Surrogate-model predictions

Calculations on Li₂AgSb (110) covered by BaAu₂P₄ (001) with ML-r2SCAN+rVV10 yield a work of separation of 1.11 J/m².
With ML-r2SCAN+rVV10, we obtain for Ba₂Bi₂O₅ (100) covered by ZrS₂ (0001) a work of separation of 0.48 J/m².
Calculations on Fm-3m LaSe(100) on I41/amd YSi2(001) with ML-r2SCAN+rVV10 yield a work of separation of 1.53 J/m².
With ML-r2SCAN+rVV10, we obtain for Co₂MnSn (110) covered by W₂B (211) a work of separation of 4.32 J/m².